Approximate values: calculated results with some random noise added.

In the approximate HSE06 description of the Cl_S–Cl_S pair in 2H-MoS₂ (No. 194), the Eb (Cl_S⁰ + Cl_S⁺ ⇌ (Cl_S–Cl_S)⁺, positive = bound) is 0.1 eV.
With exchange and correlation described by approximate HSE06, the Eb (Se_S⁰ + W_Mo⁰ ⇌ (Se_S–W_Mo)⁰, positive = bound) for the W_Mo–Se_S pair in molybdenite (MoS₂) (No. 194) is 0.30 eV.
The short answer is that the approximate r2SCAN Eb (La_Sr⁺ + Nb_Ti⁺ ⇌ (La_Sr–Nb_Ti)²⁺, positive = bound) for the Nb_Ti–La_Sr pair in antiferrodistortive TiSrO₃ (remark: sensitive to the host's soft mode; the perfect host can distort, which the reference lacks) is about 0.18 eV.
In the case of the F_O–C_Al pair in α-Al₂O₃ (No. 167) (remark: C_Al–F_O can rearrange into a lower defect), the Eb (C_Al²⁺ + F_O⁺ ⇌ (C_Al–F_O)³⁺, positive = bound) from approximate PBE0 is 0.3 eV.
If approximate PBE0 is used for the Ta_Hf–C_O pair in polar orthorhombic HfO₂ (No. 29) (remark: C_O–Ta_Hf(+7) may not be converged; the host may rearrange around C_O(+6); C_O(+6) may not be converged), the resulting Eb (C_O⁶⁺ + Ta_Hf⁺ ⇌ (C_O–Ta_Hf)⁷⁺, positive = bound) is about -1.5 eV.
Density functional theory with approximate HSE06 puts the Eb (Si_Ga⁺ + V_In²⁻ ⇌ (Si_Ga–V_In)⁻, positive = bound) for the V_In–Si_Ga pair in ZnGaInO₄ (No. 10, atomically ordered alloy) (remark: Si_Ga–v_In can rearrange into a lower defect) at 0.65 eV.
The approximate r2SCAN number for the Eb (Mg_Ga⁻ + Zn_Ga⁰ ⇌ (Mg_Ga–Zn_Ga)⁻, positive = bound) of the Zn_Ga–Mg_Ga pair in GaN is about 0.06 eV.
We consider the V_N–B_Si pair in beta-Si₃N₄ (remark: B_Si–v_N(-4) can rearrange into a lower defect; the host may rearrange around B_Si–v_N(-4); B_Si–v_N(-4) may not be converged), for which the approximate HSE06 Eb (n-type limit, EF = Ec, positive = bound) is -1.75 eV.
Using approximate r2SCAN, we find that the Eb (Be_Si⁻ + Ge_Si⁰ ⇌ (Be_Si–Ge_Si)⁻, positive = bound) for the Ge_Si–Be_Si pair in 4H-SiC is about 0.14 eV.
The approximate r2SCAN data give the Eb (Mg_Hf⁰ + Y_Hf⁻ ⇌ (Mg_Hf–Y_Hf)⁻, positive = bound) for the Y_Hf–Mg_Hf pair in monoclinic HfO₂ as about 0.6 eV.
Density functional theory with approximate HSE06 puts the Eb (N_O⁺ + V_O²⁺ ⇌ (N_O–V_O)³⁺, positive = bound) for the V_O–N_O pair in monoclinic HfO₂ at 0.1 eV.
[approximate r2SCAN] The Eb (Be_Ga⁰ + Li_Ga⁺ ⇌ (Be_Ga–Li_Ga)⁺, positive = bound) for the Li_Ga–Be_Ga pair in β-Ga₂O₃ (remark: the host may rearrange around Be_Ga–Li_Ga(+1)) is about 0.31 eV.
Note on the Zr_Al–C_O pair in corundum (Al₂O₃) (remark: C_O–Zr_Al(-3) has rearranged away from the named sites; the host may rearrange around C_O–Zr_Al(-3)): Eb (n-type limit, EF = Ec, positive = bound) with approximate HSE06 is about 0.0 eV.
Within approximate r2SCAN, the Eb (Zr_Y⁺ + V_O²⁺ ⇌ (Zr_Y–V_O)³⁺, positive = bound) for the V_O–Zr_Y pair in C-type Y₂O₃ comes to about -0.13 eV.
Approximate r2SCAN | the Gaᵢ–In_Ga pair in β-Ga₂O₃ | Eb (In_Ga⁰ + Gaᵢ³⁺ ⇌ (In_Ga–Gaᵢ)³⁺, positive = bound) | 0.5 eV
If you need the Eb (N_O⁰ + Znᵢ²⁺ ⇌ (N_O–Znᵢ)²⁺, positive = bound) for the Znᵢ–N_O pair in ZnO, approximate r2SCAN gives 0.68 eV.
Estimated Eb (Sr_Hf²⁻ + Hᵢ⁻ ⇌ (Sr_Hf–Hᵢ)³⁻, positive = bound) for the Hᵢ–Sr_Hf pair in monoclinic HfO₂ (No. 14) (approximate HSE06): 0.1 eV.
The Eb (C_Ga⁺ + P_N⁰ ⇌ (C_Ga–P_N)⁺, positive = bound) for the P_N–C_Ga pair in GaN (remark: C_Ga–P_N(+1) can rearrange into a lower defect; C_Ga–P_N can rearrange into a lower defect), according to approximate r2SCAN, is 1.67 eV.
